Compound  Space group  Functional  Absorptive part of the interband relative permittivity at 5 eV
Ba<sub>3</sub>SiSbAs<sub>4</sub>  P-31m, No. 162  ML-r2SCAN+rVV10  8.3
Zn<sub>6</sub>Ag<sub>5</sub>Sc  Immm, No. 71  ML-r²SCAN  4.0
Zn<sub>2</sub>AgBa<sub>2</sub>  C2/m, No. 12  ML-r²SCAN  3.1
Ta<sub>8</sub>Ge  I4/mmm, No. 139  ML-r²SCAN  15